Estimates for ideal, clean interfaces

{"compound": "AlB2(10-12) with a CuSe2(101) overlayer", "method": "ML-predicted r2SCAN+rVV10", "work of interfacial separation [J/m²]": 1.54}
{"compound": "α-W(110) with a TiRu(110) overlayer", "method": "ML-predicted r2SCAN+rVV10", "work of interfacial separation [J/m²]": 6.46}
{"compound": "TlF(001) with a WC(10-11) overlayer", "method": "ML-predicted r2SCAN+rVV10", "remark": "this method failed a lab check: work of separation", "work of interfacial separation [J/m²]": 1.26}
{"compound": "NiPS3(001) with a TaN(11-20) [P-6m2] overlayer", "method": "ML-predicted r2SCAN+rVV10", "remark": "this method failed a lab check: work of separation", "work of interfacial separation [J/m²]": 1.77}
{"compound": "Fe(110) with a W2B(211) overlayer", "method": "ML-predicted r2SCAN+rVV10", "work of interfacial separation [J/m²]": 5.64}
{"compound": "Ag2BaSnS4(100) with an InSe(0001) [P6_3/mmc] overlayer", "method": "ML-predicted r2SCAN+rVV10", "work of interfacial separation [J/m²]": 0.25}
{"compound": "PdGe(111) with a Rh(100) overlayer", "method": "ML-predicted r2SCAN+rVV10", "work of interfacial separation [J/m²]": 4.1}
{"compound": "Hf5Si3(0001) with a NbB2(0001) overlayer", "method": "ML-predicted r2SCAN+rVV10", "work of interfacial separation [J/m²]": 5.01}
{"compound": "Fm-3m Al(100) on P42/mnm CoGa3(001)", "method": "ML-predicted r2SCAN+rVV10", "work of interfacial separation [J/m²]": 2.74}
{"compound": "Fm-3m Ir(110) on Pnma BaCO3(001)", "method": "ML-predicted r2SCAN+rVV10", "remark": "this method failed a lab check: work of separation", "work of interfacial separation [J/m²]": 0.58}
{"compound": "FeCo(110) with a Ti2O(01-11) overlayer", "method": "ML-predicted r2SCAN+rVV10", "work of interfacial separation [J/m²]": 4.12}
{"compound": "HfSi(110) with a HoTl(110) overlayer", "method": "ML-predicted r2SCAN+rVV10", "work of interfacial separation [J/m²]": 2.42}
{"compound": "thortveitite-type Y2Si2O7(111) with a Bi(0001) overlayer", "method": "ML-predicted r2SCAN+rVV10", "remark": "this method failed a lab check: a work of adhesion's change between two substrates", "work of separation (WoS) [J/m²]": 0.35}
{"compound": "Bi2OS2(001) with an Y2C3(100) overlayer", "method": "ML-predicted r2SCAN+rVV10", "remark": "this method failed a lab check: work of separation", "work of interfacial separation [J/m²]": 1.93}
{"compound": "Pm-3m BaMoO3(111) on R-3c InF3(11-20)", "method": "ML-predicted r2SCAN+rVV10", "remark": "this method failed a lab check: work of separation", "work of interfacial separation [J/m²]": 2.59}
{"compound": "ErNiSb(110) with a HfS3(001) overlayer", "method": "ML-predicted r2SCAN+rVV10", "work of interfacial separation [J/m²]": 1.22}
{"compound": "Fe3Al2Si4(001) with a Bi2Ru2O7(111) overlayer", "method": "ML-predicted r2SCAN+rVV10", "work of interfacial separation [J/m²]": 3.19}
{"compound": "TaB2(10-11) with a SrMg(110) overlayer", "method": "ML-predicted r2SCAN+rVV10", "work of interfacial separation [J/m²]": 1.9}
{"compound": "LuRh2(111) with an Ag3Sn(100) overlayer", "method": "ML-predicted r2SCAN+rVV10", "work of interfacial separation [J/m²]": 2.95}
{"compound": "PdCoO2(0001) with a Fe(110) overlayer", "method": "ML-predicted r2SCAN+rVV10", "work of interfacial separation [J/m²]": 5.08}
{"compound": "AlP(100) with an AlGaAs2(112) [zincblende (110)] overlayer", "method": "ML-predicted r2SCAN+rVV10", "work of interfacial separation [J/m²]": 1.49}
{"compound": "HfSe3(101) with a Bi2Al4O9(001) overlayer", "method": "ML-predicted r2SCAN+rVV10", "work of interfacial separation [J/m²]": 0.28}
{"compound": "Pnma Ni3B(010) on P63mc BeO(10-10)", "method": "ML-predicted r2SCAN+rVV10", "remark": "this method failed a lab check: work of separation", "work of interfacial separation [J/m²]": 1.95}
{"compound": "Hf5Te4(100) with a Nb3Te(110) overlayer", "method": "ML-predicted r2SCAN+rVV10", "work of interfacial separation [J/m²]": 2.58}